The following values are all machine-learning estimates of the named functional's results, rather than calculations or measurements. Some random noise has been added.

If ML-predicted HSE06 hybrid DFT is used for a pair made of an interstitial Mn atom and an interstitial Co atom in Si-I, the resulting binding energy (positive if they attract) (between neutral defects) is about 1.27 eV.
For C on Ge's site next to interstitial W in diamond-cubic Ge (Fd-3m), the ML-predicted HSE06 hybrid DFT binding energy (positive if bound) for neutral pair from neutral constituents is 1.6 eV.
The ML-predicted HSE06 hybrid DFT data give the binding energy (positive means attraction) for neutral defects for Mg on Ge's site next to interstitial Nb in diamond-cubic Ge (Fd-3m) as 2.10 eV.
For the complex formed by substitutional C and Al in an interstitial position (C_Ge–Alᵢ) in α-Ge, the E_bind (positive = bound) for neutral pair from neutral constituents expected from ML-predicted HSE06 hybrid DFT is 1.2 eV.
Q: What is the ML-predicted HSE06 hybrid DFT vacancy-dopant cluster binding energy (amount by which the neutral cluster lies below all its isolated neutral parts) for a single Al2Bi2V defect in diamond-cubic germanium? A: 4.2 eV.
Based on ML-predicted HSE06 hybrid DFT, the attachment energy (one extra neutral interstitial joining a neutral cluster, positive if bound) for platinum at an interstitial site added to a complex of one vacancy and four Be on adjoining lattice sites in Si-I is estimated at about 2.93 eV.
Method: ML-predicted HSE06 hybrid DFT; property: trapping energy (energy released when the neutral cluster binds one more neutral interstitial); structure: an extra vanadium atom between lattice sites attached to a monovacancy with four Sn substituted in its first shell in diamond-cubic Ge (Fd-3m, No. 227); value: about 2.2 eV.
The ML-predicted HSE06 hybrid DFT data give the stepwise interstitial binding energy for the vacancy-dopant cluster B2V in germanium (Ge) with an interstitial zinc atom attached (remark: all defects neutral) as about 4.5 eV.
Using ML-predicted HSE06 hybrid DFT, we find that the complex binding energy (positive means attraction) for neutral defects for a substitutional Br atom neighboring a substitutional Sb atom in diamond-cubic germanium is 0.9 eV.
Based on ML-predicted HSE06 hybrid DFT, the binding energy (positive if they attract) (between neutral defects) for the vacancy–Fe complex (Vac_Si–Fe_Ge) in zinc-blende Si0.5Ge0.5 (No. 216, an ordered alloy) is estimated at 1.7 eV.
What does ML-predicted HSE06 hybrid DFT give for the binding energy Eb (positive means attraction) for neutral pair from neutral constituents of a defect pair of the N interstitial and N at the Ge position in zinc-blende SiGe (modeled as an ordered alloy)? about 2.0 eV.
As for a vacancy whose nearest neighbours include two Si and one B in diamond-cubic Ge (Fd-3m), the total association energy (energy released when the vacancy and all dopants come together, all species neutral) with ML-predicted HSE06 hybrid DFT comes out at 0.13 eV.
Within the ML-predicted HSE06 hybrid DFT approximation, the interstitial detachment energy (cost of moving the added interstitial far from the cluster, all species neutral) for the scandium interstitial bound to the dopant-decorated vacancy As3V in silicon-I takes the value 3.13 eV.
For reference, the ML-predicted HSE06 hybrid DFT binding energy (positive if they attract) (between neutral defects) for a nearest-neighbor S<sub>i</sub>–Cd<sub>Ge</sub> pair in zincblende SiGe (F-43m, cubic, ordered alloy) is 1.5 eV.
The ML-predicted HSE06 hybrid DFT association energy (energy cost of separating the pair) for neutral defects for the Zr_Si–Nb_i center in zinc-blende Si0.5Ge0.5 (an ordered alloy) is 1.33 eV.
